| Compound | Space group | Functional | Electron polaron mass [m_e] |
|---|---|---|---|
| As2SeS2 | C2/m | ML-r²SCAN+rVV10 and r²SCAN | 0.317 |